Learned estimates of DFT results for real and hypothetical materials (not first-principles results).

* P-4m2 AlInP2 (001) [zincblende (100)] with a P-4m2 InGaSb2 (001) [zincblende (100)] overlayer, coincidence cell 3: ML-r2SCAN+rVV10 (remark: this method failed a lab check) work per unit area to separate the interface into two free surfaces 1.2 J m⁻²
* triclinic O47 S1 Si16 Ti8 [P1], evaluated at temperature T = 300 K: ML-r2SCAN meta-GGA lattice thermal conductivity without isotope scattering 4 W/(m K)
* monoclinic Ca2 Co1 Ge2 [C2/m]: ML-r2SCAN meta-GGA free-carrier plasma frequency 1.7 eV
* glassy Sn16.6W11Zn3.1O69.3: ML-r2SCAN+rVV10 (remark: a learned potential made the glass) modulus of elasticity in tension 80 GPa
* Ir3V on amorphous HfO2: ML-r2SCAN meta-GGA (remark: a learned potential made the glass) unrelaxed Wad 2.4 J m⁻²
* tetragonal Cu4 Nd1 Sc2 Sn3 [P4/mbm]: ML-r2SCAN meta-GGA shear modulus G 50 GPa
* orthorhombic K1 Nb7 Ni7 Te16 [Pmna]: ML-r2SCAN+rVV10 predicted electronic band gap 0.0 eV
* orthorhombic N6 Ti4 Y1 [Cmcm], (010) slab: ML-r2SCAN meta-GGA work function 3.2 eV
* Li3BO3 [P21/c], C on O's site: ML-r2SCAN with HSE06 band edges (remark: further charges may be stable) (0/1-) defect level above the top of the valence band 3.9 eV
* orthorhombic Hf7 O35 Sn5 Zr1 [Cmmm], Hf_O + O_Hf antisite pair, charge: 0: ML-r2SCAN+rVV10 energy required to interchange two atoms on nearby lattice sites 6.4 eV
* glassy In24.7Zn9.1Mg7.8Ga1.7O56.6: ML-r2SCAN+rVV10 (remark: a learned potential made the glass) gravimetric density 6.1 g/cc
* triclinic Ag8 F32 Mo1 Na7 [P-1], (001) slab: ML-r2SCAN meta-GGA IP 7.4 eV